Surrogate-model predictions

HfO2 (P21/c), N migration by the interstitial mechanism, monoclinic, charge +3 / ML-estimated DFT-r2SCAN / migration barrier 1.87 eV
tetragonal tin monoxide, Hf hopping between interstitial positions, charge state +2 / ML-estimated DFT-r2SCAN / migration barrier 1.1 eV
orthorhombic yttrium fluoride, Ca hopping between interstitial positions, charge state +2 / estimated DFT-HSE06 / migration barrier 1.49 eV
CdTe (F-43m), Ta migration by the vacancy mechanism, zinc-blende, on Cd's site, paired with a vacancy of Cd, charge +1 / ML-predicted DFT-r2SCAN / migration barrier 1.52 eV